Rough figures, taken from calculations and perturbed at random

Crystal & Space group & Case & Theory & Remark & Result \\
\hline
quartz (silica) & P3_221, #154 & Hf-for-Si substitution next to an Al-for-Si substitution & approximate HSE06 & - & binding energy for (Al_Si–Hf_Si)^{0} from Al_Si^{0} + Hf_Si^{0} (positive means attraction) 0.22 eV \\
diamond cubic Si & Fd-3m & N on Si's site next to S on Si's site & approximate HSE06 & - & binding energy for (N_Si–S_Si)^{0} from N_Si^{0} + S_Si^{0} (positive means attraction) 2.55 eV \\
gallium arsenide & - & La_i diffusion, charge state +3 & approximate HSE06 & - & migration barrier for 3D percolation 1.58 eV \\
rhombohedral LAO & R-3c, #167 & oxygen–lanthanum divacancy & approximate HSE06 & - & acceptor level (0/-1) above Ev 0.84 eV \\
cubic yttria & Ia-3, #206 & Si-for-Y substitution next to a Hf-for-Y substitution & approximate HSE06 & - & binding energy for Fermi energy at mid-gap (positive means attraction) 0.29 eV \\
zinc oxide & - & S-for-O substitution next to a N-for-O substitution & approximate HSE06 & N_O–S_O can rearrange into a lower defect & binding energy for neutral pair from neutral constituents (positive means attraction) 0.27 eV \\
aluminum arsenide & - & Ta_i diffusion, charge state +2, unpaired electrons: 3 & approximate r2SCAN & If the spin changes on the way, to 1 unpaired electrons, the barrier in r2SCAN could be as low as 2.27 eV; If the spin changes on the way, to 1 unpaired electrons, the barrier in HSE06 could be as low as 2.34 eV & migration barrier for 3D percolation 2.3 eV \\
InGaZnO4 & P2/m & Mg on Zn's site next to N on O's site, an ordered alloy & approximate HSE06 & - & binding energy for (Mg_Zn–N_O)^{0} from Mg_Zn^{0} + N_O^{0} (positive means attraction) -0.09 eV \\
germanium & - & substitutional Si next to substitutional P & approximate HSE06 & - & binding energy for (P_Ge–Si_Ge)^{+1} from P_Ge^{+1} + Si_Ge^{0} (positive means attraction) -0.08 eV \\
cubic zirconium nitride & Fm-3m, #225 & diffusion of the F_N-V_N complex, rock-salt & approximate r2SCAN & - & migration barrier for 3D percolation 2.41 eV \\
bixbyite indium(III) oxide & - & oxygen–indium divacancy & approximate HSE06 & the host may rearrange around v_In–v_O(+2) & binding energy for Fermi energy at mid-gap (positive means attraction) 1.21 eV \\
alpha-calcium fluoride & - & F monovacancy next to an Y-for-Ca substitution & approximate HSE06 & - & binding energy for (Y_Ca–V_F)^{0} from Y_Ca^{+1} + V_F^{-1} (positive means attraction) 1.14 eV \\
corundum (aluminum oxide) & - & Y-for-Al substitution next to a C-for-Al substitution & approximate HSE06 & C_Al–Y_Al(-3) can rearrange into a lower defect; C_Al–Y_Al(-3) is lower with its parts further apart; C_Al–Y_Al(-3) has rearranged away from the named sites; C_Al–Y_Al(-4) has rearranged away from the named sites; the host may rearrange around C_Al–Y_Al(-4) & transition level (-3/-4) above Ev 6.11 eV \\
cadmium telluride & - & Cd monovacancy next to a F-for-Te substitution & approximate HSE06 & - & binding energy for (F_Te–V_Cd)^{-1} from F_Te^{+1} + V_Cd^{-2} (positive means attraction) 0.71 eV \\
C & Fd-3m & Ge on C's site next to Mg on C's site & approximate HSE06 & - & binding energy for (Ge_C–Mg_C)^{0} from Ge_C^{0} + Mg_C^{0} (positive means attraction) 3.04 eV \\
β-gallium(III) oxide & C2/m, #12 & native O interstitial next to a H interstitial & approximate HSE06 & - & binding energy for (H_i–O_i)^{+1} from H_i^{+1} + O_i^{0} (positive means attraction) 0.35 eV \\